These calculated values have been blurred a little, so none is exact

When a nearest-neighbor pair of an O atom at an interstitial site and W replacing a Hf atom in monoclinic HfO2 is calculated with approximate HSE06 (remark: the host may rearrange around W_Hf–O_i(-4)), the binding energy for W_Hf(-1) + O_i(-2) + e⁻ → W_Hf–O_i(-4) is 0.24 eV.